Estimates from a network trained on simulations (not simulated directly)

[ML-r2SCAN with HSE06 band edges] tetragonal AgAlS₄Zn₂ (space group I4̄2m), S-site As (As_S), defect formation energy minimized over growth conditions (remark: further charges may be stable): formation energy with Fermi level in mid gap = 1.24 eV
[ML-r2SCAN with HSE06 band edges] monoclinic Mo₂O₉Zn₃ (space group P2₁/m), Ni in an interstitial position (Niᵢ), defect formation energy minimized over growth conditions (remark: further charges may be stable): formation energy with Fermi level in mid gap = 1.40 eV
[ML-r2SCAN with HSE06 band edges] rhombohedral LiO₃Ta (space group R3c), O-site F (F_O), defect formation energy minimized over growth conditions (remark: further charges may be stable): formation energy with Fermi level in mid gap = -1.13 eV
[ML-r2SCAN+rVV10 with HSE06 band edges] trigonal CaBr₂·6H₂O (space group P321), Ca-site Cd (Cd_Ca), defect formation energy minimized over growth conditions (remark: further charges may be stable): formation energy with Fermi level in mid gap = 0.32 eV
[ML-r2SCAN+rVV10 with HSE06 band edges] trigonal Hf₂SSe₃ (space group P3m1), O in an interstitial position (Oᵢ), defect formation energy minimized over growth conditions (remark: further charges may be stable): formation energy with Fermi level in mid gap = 1.69 eV
[ML-r2SCAN with HSE06 band edges] triclinic GeMg₄N₄ (space group P1̄), Ge-site Al (Al_Ge), defect formation energy minimized over growth conditions (remark: further charges may be stable): formation energy with Fermi level in mid gap = 0.68 eV
[ML-r2SCAN with HSE06 band edges] orthorhombic O₃SiSr (space group Pnma), native Si interstitial (Siᵢ), defect formation energy minimized over growth conditions (remark: further charges may be stable): formation energy with Fermi level in mid gap = 4.34 eV
[ML-r2SCAN with HSE06 band edges] orthorhombic Ag₄PSe₅Y (space group Pnma), Ag monovacancy (V_Ag), defect formation energy minimized over growth conditions (remark: further charges may be stable): formation energy with Fermi level in mid gap = -0.16 eV
[ML-r2SCAN with HSE06 band edges] cubic C₃Sc₄ (space group I4̄3d), native C interstitial (Cᵢ), defect formation energy minimized over growth conditions (remark: further charges may be stable): formation energy with Fermi level in mid gap = 2.00 eV
[an ML model of the study of a defect (r2SCAN+rVV10, against HSE06's band edges)] orthorhombic BiTe₂ (space group Pbam), Bi-site Zr (Zr_Bi) (remark: further charges may be stable): defect's formation energy in mid-gap, under the growth that favours it = 1.00 eV
[ML-r2SCAN+rVV10 with HSE06 band edges] orthorhombic Mn₂NiTe₂ (space group Ibam), Ni-on-Te antisite defect (Ni_Te), defect formation energy minimized over growth conditions (remark: further charges may be stable): formation energy with Fermi level in mid gap = 2.39 eV
[ML-r2SCAN with HSE06 band edges] BaYGaO4 (space group P212121), Si on Ga's site, in the growth that favours it most (remark: further charges may be stable): formation energy with Fermi level in mid gap = -0.38 eV
[an ML model of the study of a defect (r2SCAN+rVV10, against HSE06's band edges)] monoclinic CaSbSe₄Y (space group P2/m), H in an interstitial position (Hᵢ) (remark: further charges may be stable): defect's formation energy in mid-gap, under the growth that favours it = 1.57 eV
[ML-r2SCAN with HSE06 band edges] In3Cu3Sb4 (space group I-43d), In on Cu's site, in the growth that favours it most (remark: further charges may be stable): formation energy with Fermi level in mid gap = 1.55 eV
[ML-r2SCAN+rVV10 with HSE06 band edges] tetragonal AgGa₃N₂S₂ (space group P4̄m2), N-on-S antisite defect (N_S), defect formation energy minimized over growth conditions (remark: further charges may be stable): formation energy with Fermi level in mid gap = 2.60 eV
[ML-r2SCAN+rVV10 with HSE06 band edges] monoclinic BiS₂ (space group C2/m), S-site P (P_S), defect formation energy minimized over growth conditions (remark: further charges may be stable): formation energy with Fermi level in mid gap = 1.90 eV
[ML-r2SCAN+rVV10 with HSE06 band edges] monoclinic Al₂Cu₂STe₃ (space group C2), Cu-site Mg (Mg_Cu), defect formation energy minimized over growth conditions (remark: further charges may be stable): formation energy with Fermi level in mid gap = 1.23 eV
[an ML model of the study of a defect (r2SCAN+rVV10, against HSE06's band edges, with one trapped carrier's self-interaction removed)] orthorhombic Ge₂HgI₆ (space group Fdd2), I-site Te (Te_I) (remark: further charges may be stable): defect's formation energy in mid-gap, under the growth that favours it = 0.38 eV
[an ML model of the study of a defect (r2SCAN+rVV10, against HSE06's band edges)] cubic AsB₄Sb₃ (space group P4̄3m), N in an interstitial position (Nᵢ) (remark: further charges may be stable): defect's formation energy in mid-gap, under the growth that favours it = 4.39 eV
[ML-r2SCAN with HSE06 band edges] CuBSe2 (space group I-42d), Be on B's site, in the growth that favours it most (remark: further charges may be stable): formation energy with Fermi level in mid gap = -0.79 eV
[an ML model of the study of a defect (r2SCAN, against HSE06's band edges, with one trapped carrier's self-interaction removed)] monoclinic Ga₆O₁₄Sr₅ (space group P2₁/c), Sr-site Mg (Mg_Sr) (remark: further charges may be stable): defect's formation energy in mid-gap, under the growth that favours it = 1.07 eV
[ML-r2SCAN+rVV10 with HSE06 band edges] triclinic Be₂Mg₄Se₃Te₃ (space group P1̄), Be monovacancy (V_Be), defect formation energy minimized over growth conditions (remark: further charges may be stable): formation energy with Fermi level in mid gap = 0.89 eV
[ML-r2SCAN+rVV10 with HSE06 band edges] InSb (space group P63mc), Rh on Sb's site, in the growth that favours it most (remark: further charges may be stable): formation energy with Fermi level in mid gap = 2.37 eV
[an ML model of the study of a defect (r2SCAN, against HSE06's band edges)] Zn2PbO4 (space group Imma), interstitial F (remark: further charges may be stable): defect's formation energy in mid-gap, under the growth that favours it = 2.31 eV
[ML-r2SCAN with HSE06 band edges] tetragonal F₂HK (space group I4/mcm), F-site S (S_F), defect formation energy minimized over growth conditions (remark: further charges may be stable): formation energy with Fermi level in mid gap = 2.78 eV
[ML-r2SCAN with HSE06 band edges] tetragonal CdTe₅Zn₄ (space group I4̄m2), Te-on-Zn antisite defect (Te_Zn), defect formation energy minimized over growth conditions (remark: further charges may be stable): formation energy with Fermi level in mid gap = 1.65 eV
[ML-r2SCAN with HSE06 band edges] antifluorite CMg₂, Mg-site Sc (Sc_Mg), defect formation energy minimized over growth conditions (remark: further charges may be stable): formation energy with Fermi level in mid gap = -0.01 eV
[ML-r2SCAN+rVV10 with HSE06 band edges] triclinic AgP₁₅ (space group P1̄), P-site O (O_P), defect formation energy minimized over growth conditions (remark: further charges may be stable): formation energy with Fermi level in mid gap = 1.59 eV
[ML-r2SCAN with HSE06 band edges] rhombohedral Ge₂OSi₆Y (space group R3̄m), Y-site Zr (Zr_Y), defect formation energy minimized over growth conditions (remark: further charges may be stable): formation energy with Fermi level in mid gap = 1.02 eV
[an ML model of the study of a defect (r2SCAN, against HSE06's band edges)] TaBTe4 (space group I41/amd), interstitial H (remark: further charges may be stable): defect's formation energy in mid-gap, under the growth that favours it = 1.43 eV
[an ML model of the study of a defect (r2SCAN, against HSE06's band edges)] CuI (space group F-43m), interstitial H (remark: further charges may be stable): defect's formation energy in mid-gap, under the growth that favours it = 1.52 eV
[ML-r2SCAN with HSE06 band edges] Ba2CaWO6 (space group I4/m), Li on Ca's site, in the growth that favours it most (remark: further charges may be stable): formation energy with Fermi level in mid gap = -0.20 eV